Surrogate-model predictions

formula  method  remark  work of separation [J/m²]
D03 LaMg3(110) on TiO2(101) (P42/mnm)  ML-r²SCAN+rVV10  this method failed a lab check: work of separation  2.09
MAX-phase Ti2AlN(0001) on cubic ScAl3(111)  ML-r²SCAN+rVV10  -  4.37
CuAu(101) on ZrN(001) (rock salt structure)  ML-r²SCAN+rVV10  this method has passed no lab check, and failed one on pairs that react  2.34
cubic LuMg(110) on monoclinic Al2O3(100)  ML-r²SCAN+rVV10  this method failed a lab check: work of separation  0.83
hexagonal WC(10-11) on monoclinic MnPS3(001)  ML-r²SCAN+rVV10  this method failed a lab check: work of separation  1.72
cubic DyH2(111) on cubic C(110)  ML-r²SCAN+rVV10  this method failed a lab check: work of separation  3.34
C15 LuIr2(111) on orthorhombic YAlO3(110)  ML-r²SCAN+rVV10  this method failed a lab check: work of separation  2.27
ferroelectric orthorhombic HfO2(110) on wolframite InNbO4(110)  ML-r²SCAN+rVV10  -  3.12
I4/mmm HfH2(101) on Pnma NdBO3(100)  ML-r²SCAN+rVV10  this method failed a lab check: work of separation  1.22
B2 YAg(111) on tetragonal Mo3B2(100)  ML-r²SCAN+rVV10  -  3.2
fcc Ag(111) on tetragonal Mo5Ge3(110)  ML-r²SCAN+rVV10  -  2.5
TiSi2-type RuAl2(001) on β-PbF2(111)  ML-r²SCAN+rVV10  -  0.93